Estimates, from a fitted model

For each compound: ML-estimated bandgap [eV]; ML-estimated energy of formation [eV per atom]
Cmcm Mg0.85Cu0.15Ge2O5 | 4.0 -2.2
Cs3Sb0.64Bi1.36Cl9 | 2.9 -1.6
Na₅P₃S₁₀ | 3.1 -0.9
YbGaO₃ | 3.9 -3.0
NbSeF | 1.3 -1.9
In₂Ag₂SnSe₆ | 1.3 -0.45
VAg3Se4 | 1.1 -0.34
KY₃As₂Se₈ | 1.5 -1.3
Nd₂Ti₃CoO₁₀ | 2.2 -3.2
CsPb₂Br₃.₉₆Cl₁.₀₄ | 3.8 -1.3
CuIn₀.₃Ga₀.₇Se₂ | 1.4 -0.55
Zn₀.₆₄Mg₀.₃₆WO₄ | 3.9 -2.3
Zr₀.₁₀₆In₀.₄₂₄Ga₀.₃₇Al₀.₁As | 1.0 -0.43
AlHO | 5.9 -2.0
Al₁.₅₈Fe₀.₄₂O₃ | 3.1 -3.1
CBrAs | 3.4 0.54
FeTe₂Se₂Au₃ | 0.52 -0.11
P4/nmm EuOBiS2 | 1.0 -1.7
Nd₀.₄Tb₀.₆KSe₄ | 1.6 -1.3
CeCrSe₀.₁₂S₁.₈₈O (C2/m, No. 12) | 0.8 -2.2
Mg0.24Yb3.76P2Cl3 | 0.9 -2.1
Bi₁.₉₉Sb₀.₀₁Te₂Se (R-3m, No. 166) | 0.26 -0.21
CdBi₂Te | 0.07 -0.20
HfMgN₂ (P4/nmm, No. 129) | 2.6 -1.7